Machine-learning estimates, not calculations

Task: estimate the ML-estimated r2SCAN+rVV10 result for ScAlCO(01-12) deposited on ThSiO4(110).
Answer: work of separation 1 J/m²

Q: What does ML-estimated r2SCAN+rVV10 give for BiSe2(10-1) deposited on GaSb(100)?
A: The work of separation is 1 J/m².